Estimated by a model fitted to DFT

[surrogate r2SCAN+rVV10] cubic GaAs(110)/orthorhombic Ag2SO4(011) stack: work of separation = 1.1 J/m²
[surrogate r2SCAN+rVV10] NiAl(110)–VN(110) interface (remark: this method has passed no lab check, and failed one on pairs that react): work of separation = 3.1 J/m²
[surrogate r2SCAN+rVV10] tetragonal NbP(103)/tetragonal NiF2(110) stack (remark: this method failed a lab check: work of separation): work of separation = 0.7 J/m²
[surrogate r2SCAN+rVV10] Be(0001)–rutile-type GeO2(110) interface (remark: this method failed a lab check: a work of adhesion's change between two substrates): work of separation = 1.2 J/m²
[surrogate r2SCAN+rVV10] tetragonal MoSi2(001)/cubic ZnSe(110) stack (remark: this method failed a lab check: work of separation): work of separation = 0.9 J/m²
[surrogate r2SCAN+rVV10] delafossite PtCoO2(0001)/tetragonal MnPd(001) stack: work of separation = 5.5 J/m²
[surrogate r2SCAN+rVV10] FeB-type ZrGe(010)/orthorhombic Ag2BaSnS4(010) stack (remark: this method failed a lab check: work of separation): work of separation = 1.5 J/m²
[surrogate r2SCAN+rVV10] cubic LaPb3(111)/cubic Rb2PtCl6(111) stack (remark: this method failed a lab check: work of separation): work of separation = 0.7 J/m²
[surrogate r2SCAN+rVV10] cubic Sc3InN(110)/cubic La2Hf2O7(110) stack (remark: this method failed a lab check: work of separation): work of separation = 1.5 J/m²
[surrogate r2SCAN+rVV10] TiSi2(010) (Cmcm)/cubic Pd3Sn(100) stack: work of separation = 4.1 J/m²
[surrogate r2SCAN+rVV10] cubic SrTiO3(110)/PbFCl-type LaSF(101) stack: work of separation = 1.5 J/m²
[surrogate r2SCAN+rVV10] Fm-3m Co2MnSi(111) on Pbam Pb3O4(110) (remark: this method failed a lab check: work of separation): work of separation = 2 J/m²